Compound; Symmetry; Case; Method; Result
TiRu2O6; Cmmm; (021) surface; ML-RPBE; N adsorption energy (RPBE) 1.3 eV
Cs2O; C2/m; (100) surface plane; an ML model of the study of adsorption in HSE06 (starting from r2SCAN+rVV10's structures); S adsorption energy (HSE06) -1.3 eV
S12Ti7; P-1; (1-10) surface plane; an ML model of the study of adsorption in HSE06 (starting from r2SCAN+rVV10's structures); energy of adsorption of CO from the Heyd–Scuseria–Ernzerhof (HSE06) functional -0.6 eV
BiRh; P63/mmc; (10-10) surface plane; ML-RPBE; H adsorption energy (RPBE) -0.4 eV
CMo2; P-31m; (11-21) surface plane; ML-RPBE; C adsorption energy (RPBE) 1.0 eV
C3Mo3V; Pm-3m; (110) surface plane; ML-RPBE; H adsorption energy (RPBE) -0.4 eV
B2Hf3; P4/mbm; (201) surface plane; ML-DFT-r2SCAN; N adsorption energy (r2SCAN) -3.1 eV
Ba2Co2Rh; R-3m; (0001) surface plane; ML-RPBE; N adsorption energy (RPBE) 0.0 eV
SrFeIn; Pnma; (101) surface; an ML model of the study of adsorption in HSE06+D4 (starting from r2SCAN's structures); energy change on sulfur adsorption using the HSE06 hybrid functional with Grimme's D4 dispersion -2.8 eV
IrSiYb; Pnma; (101) surface plane; ML-RPBE; C adsorption energy (RPBE) 2.7 eV
Cu3GePt2Zn4; R3m; (0001) surface plane; ML-RPBE; H adsorption energy (RPBE) 0.0 eV
AlHo3O10Pr2; I4/mmm; (001) surface plane; ML-RPBE; O adsorption energy (RPBE) 2.5 eV
B2CeFe3; Cmmm; (100) surface plane; ML-DFT-r2SCAN; O adsorption energy (r2SCAN) -2.6 eV
ordered Mg0.25Cd0.75S; I-42m; (001) surface plane; ML-DFT-r2SCAN; H adsorption energy (r2SCAN) 1.1 eV
Ir7Mn; Fm-3m; (111) surface plane; ML-DFT-r2SCAN; H adsorption energy (r2SCAN) -0.6 eV
Co3Ir5; Amm2; (100) surface plane; ML-RPBE; O adsorption energy (RPBE) 0.5 eV
S19W15; P63/m; (10-10) surface plane; ML-RPBE; N adsorption energy (RPBE) 0.4 eV
Pt3P; P42/n; (100) surface; an ML model of the study of adsorption in HSE06+D4 (starting from r2SCAN+rVV10's structures); energy change on hydrogen adsorption using the HSE06 hybrid functional with Grimme's D4 dispersion -0.6 eV
N6P5; P63/mcm; (10-10) surface plane; an ML model of the study of adsorption in HSE06 (starting from r2SCAN's structures); Cl adsorption energy (HSE06) -0.9 eV
RhSr2; P-3m1; (0001) surface plane; ML-RPBE; OH adsorption energy using the revised PBE functional of Hammer, Hansen and Nørskov -1.7 eV
NaCl-type PPa; -; (100) surface plane; ML-DFT-r2SCAN; S adsorption energy (r2SCAN) -1.8 eV
Zr2RhIr3Zn2; Pn-3m; (111) surface; ML-RPBE; CH3 adsorption energy using the revised PBE functional of Hammer, Hansen and Nørskov 0.4 eV
TaGa2; Cmcm; (001) surface; an ML model of the study of adsorption in HSE06+D4 (starting from r2SCAN's structures); energy change on hydrogen adsorption using the HSE06 hybrid functional with Grimme's D4 dispersion -0.4 eV
CoPtW2; I4/mmm; (101) surface plane; ML-DFT-r2SCAN; H adsorption energy (r2SCAN) -0.9 eV
GeRh3Sr2; R-3m; (0001) surface plane; ML-RPBE; N adsorption energy (RPBE) -0.7 eV
RuO2; P42/mnm; (110) surface; ML-DFT-r2SCAN; ΔE_ads(NH3) at the r²SCAN level -1.6 eV
Tb2IrAl4Si2; I4/mmm; (001) surface; ML-DFT-r2SCAN; Cl adsorption energy (r2SCAN) -2.4 eV
C9Mo5Sc4; C2/m; (31-1) surface plane; ML-DFT-r2SCAN; O adsorption energy (r2SCAN) -1.2 eV
Ce2FeSi2; C2/m; (20-1) surface plane; ML-DFT-r2SCAN; F adsorption energy (r2SCAN) -2.5 eV
Au2C2Ta3; P-3m1; (0001) surface plane; ML-RPBE; C adsorption energy (RPBE) 4.4 eV
Au3Rh5Zr2; Cmc21; (331) surface plane; an ML model of the study of adsorption in HSE06 (starting from r2SCAN's structures); S adsorption energy (HSE06) -2.3 eV
TaSe2; P-3m1; (01-12) surface; ML-DFT-r2SCAN; S adsorption energy (r2SCAN) -0.3 eV